Output of a DFT surrogate for known or invented materials.

## WRh3 on ZnS(001)
ML-r2SCAN results
interface energy: 1.46 J m⁻²

## PdSn/CdSe(0001) contact
ML-r2SCAN results
interface energy: 0.75 J m⁻²

## TiSb/4H-SiC(0001) contact
ML-r2SCAN results
interface energy: 1.53 J m⁻²

## OsO2/Cd2SeTe(110) contact
ML-r2SCAN results
interface energy: -0.04 J m⁻²